Formula	Space group	System	Method	Remark	Result
orthorhombic Cs4Mg3H10 (cesium magnesium hydride)	Cmce	Al_Mg	ML-r2SCAN with HSE06 band edges	further charges may be stable	(+/0) charge transition level above the VBM 3.74 eV
crystalline Nb3TiN4–a-Al2O3 interface, with 4.5 O/nm² at the interface	-	-	ML-r²SCAN	a learned potential made the glass	W_sep (unrelaxed) 3.64 J m-2